ML estimates for materials that may not exist:

[ML-r2SCAN, quasi-harmonic to first order] TiFeNi2 (Amm2, No. 38): mean linear thermal expansion at 300 K by r2SCAN = 10.5 10⁻⁶/K
[ML-r2SCAN, quasi-harmonic to first order] KYP2O7 (P1): mean linear thermal expansion at 300 K by r2SCAN = 10.8 10⁻⁶/K
[ML-r2SCAN+rVV10, quasi-harmonic to first order] MgBeSe2 (I-42d): mean linear thermal expansion at 300 K by r2SCAN = 6.7 10⁻⁶/K
[ML-r2SCAN, quasi-harmonic to first order] CdGa2O4 (cadmium gallium oxide) (R-3, No. 148): mean linear thermal expansion at 300 K by r2SCAN = 0.6 10⁻⁶/K
[ML-DFT-r2SCAN] Lu3ScO6 (R-3): mean linear thermal expansion at 300 K = 6.1 ppm/K
[ML-DFT-r2SCAN] Eu2CuO4 (I4/mmm, No. 139): mean linear thermal expansion at 300 K = 10.6 ppm/K
[ML-DFT-r2SCAN] Na2TiP2 (Ibam, No. 72): mean linear thermal expansion at 300 K = 21.2 ppm/K
[ML-r2SCAN, quasi-harmonic to first order] Sc5P4 (R-3m, No. 166): mean linear thermal expansion at 300 K by r2SCAN = 9.3 10⁻⁶/K
[ML-r2SCAN+rVV10] ordered Cd0.5Zn0.5SnAs2 (I-4, No. 82): mean linear thermal expansion at 300 K = 5.9 ppm/K
[ML-DFT-r2SCAN] Pr3Ta2FeB12 (P2/m, No. 10): mean linear thermal expansion at 300 K = 6.2 ppm/K
[ML-DFT-r2SCAN] Y3BeCr3AuO16 (P-1, No. 2): mean linear thermal expansion at 300 K = 7.3 ppm/K
[ML-r2SCAN, quasi-harmonic to first order] Y3SnC (Pm-3m): mean linear thermal expansion at 300 K by r2SCAN = 8.6 10⁻⁶/K
[ML-DFT-r2SCAN] NaTlBaO3 (Cc, No. 9): mean linear thermal expansion at 300 K = 16.2 ppm/K
[ML-r2SCAN, quasi-harmonic to first order] EuSbO4 (Pnc2, No. 30): mean linear thermal expansion at 300 K by r2SCAN = 5.4 10⁻⁶/K
[ML-r2SCAN, quasi-harmonic to first order] Na8Pu8Se7 (P6/mmm, No. 191): mean linear thermal expansion at 300 K by r2SCAN = 22.1 10⁻⁶/K
[ML-r2SCAN, quasi-harmonic to first order] Mg3Ga8 (C2/m, No. 12): mean linear thermal expansion at 300 K by r2SCAN = 22.2 10⁻⁶/K
[ML-r2SCAN, quasi-harmonic to first order] ScFe2CoC (P4/mmm, No. 123): mean linear thermal expansion at 300 K by r2SCAN = 9.1 10⁻⁶/K
[ML-DFT-r2SCAN] SrIrS3 (Pnma, No. 62): mean linear thermal expansion at 300 K = 11.5 ppm/K
[ML-r2SCAN, quasi-harmonic to first order] MgTcSi62 (Cmc21): mean linear thermal expansion at 300 K by r2SCAN = 3.8 10⁻⁶/K
[ML-r2SCAN, quasi-harmonic to first order] Ca5La3Ga4Si3 (I4/mcm): mean linear thermal expansion at 300 K by r2SCAN = 13.8 10⁻⁶/K
[ML-r2SCAN, quasi-harmonic to first order] CrZr (Cmcm, No. 63): mean linear thermal expansion at 300 K by r2SCAN = 10.0 10⁻⁶/K
[ML-r2SCAN, quasi-harmonic to first order] Ta2Al (I4/mcm, No. 140): mean linear thermal expansion at 300 K by r2SCAN = 6.2 10⁻⁶/K
[ML-DFT-r2SCAN] Sc6NiO2 (P-62m, No. 189): mean linear thermal expansion at 300 K = 12.2 ppm/K
[ML-DFT-r2SCAN] Ge4O7 (P2_1/c, No. 14): mean linear thermal expansion at 300 K = 5.7 ppm/K